Surrogate-model predictions

| Crystal | Theory | Remark | Interfacial work of separation [J/m2] |
|---|---|---|---|
| Fm-3m Au(100) on Fm-3m SrTe(100) | ML-predicted r2SCAN+rVV10 | this method failed a lab check: work of separation | 1.13 |
| interface between Fe(110) and α-silicon nitride-structured Si3N4(0001) | ML-predicted r2SCAN+rVV10 | this method failed its lab check | 2.7 |
| Fm-3m Al(100) on Pm-3m TaIr3(110) | ML-predicted r2SCAN+rVV10 | - | 5.49 |
| R-3m NaYS2(0001) on top of R-3m Th3N4(0001) | ML-predicted r2SCAN+rVV10 | - | 0.55 |
| interface between Y(0001) and ε-TaN-structured TaN(11−20) | ML-predicted r2SCAN+rVV10 | this method has passed no lab check, and failed one on pairs that react | 3.42 |
| Amm2 KNbO3(010) on top of Pnnm InS(100) | ML-predicted r2SCAN+rVV10 | - | 0.49 |
| Pm-3m LuPd(100) on top of R-3m PtCoO2(01-12) | ML-predicted r2SCAN+rVV10 | - | 3.95 |
| P4/mmm PdHg(110) on top of Pbam Ru5Si3(010) | ML-predicted r2SCAN+rVV10 | - | 2.68 |
| Pnnm CrB4(001) on P-3m1 CaCd2Sb2(0001) | ML-predicted r2SCAN+rVV10 | this method failed a lab check: work of separation | 1.57 |
| Pm-3m YZn(110) on R3m GeTe(11-20) | ML-predicted r2SCAN+rVV10 | this method failed a lab check: work of separation | 1.89 |
| Pm-3m TiIr3(110) on top of Pnma SnS(100) | ML-predicted r2SCAN+rVV10 | this method failed a lab check: work of separation | 2.67 |
| Pm-3m HfRu(110) on top of I-42d ZnCN2(110) | ML-predicted r2SCAN+rVV10 | this method failed a lab check: work of separation | 1.58 |
| Pnma Ni2Ge(001) on top of Fm-3m MnS(100) | ML-predicted r2SCAN+rVV10 | this method failed a lab check: work of separation | 1.96 |
| Fd-3m LaPt2(111) on top of Im-3m Ta(110) | ML-predicted r2SCAN+rVV10 | - | 3.43 |
| P6/mmm LaZn5(11-21) on top of Fm-3m SrS(100) | ML-predicted r2SCAN+rVV10 | this method failed a lab check: work of separation | 0.68 |
| I-4 Cu2ZnSnS4(100) on top of P4/nmm BaHI(001) | ML-predicted r2SCAN+rVV10 | - | 0.22 |
| Cmcm YGe3(010) on top of R-3m Sr2NBr(0001) | ML-predicted r2SCAN+rVV10 | this method failed a lab check: work of separation | 0.69 |
| Fm-3m Co2MnAl(111) on top of I4/mmm Sm2O2Te(101) | ML-predicted r2SCAN+rVV10 | this method failed a lab check: work of separation | 2.12 |
| P4/mmm TiAl(110) on top of I4/mcm CuAl2(101) | ML-predicted r2SCAN+rVV10 | - | 2.76 |
| R-3 Mo3Te4(01-12) on top of P4/mbm YB4(100) | ML-predicted r2SCAN+rVV10 | - | 1.03 |
| F-43m ZnSe(110) on top of Fdd2 Ba3P4(010) | ML-predicted r2SCAN+rVV10 | - | 0.81 |
| P3121 GeO2(10-10) on top of R-3m RbTbS2(10-14) | ML-predicted r2SCAN+rVV10 | - | 1.32 |
| Pm-3m ScPt(111) on top of P63/mmc SrIn2P2(0001) | ML-predicted r2SCAN+rVV10 | this method failed a lab check: work of separation | 2.2 |
| P63/mmc Ti(10-10) on top of P63mc Ru7B3(10-10) | ML-predicted r2SCAN+rVV10 | - | 6.09 |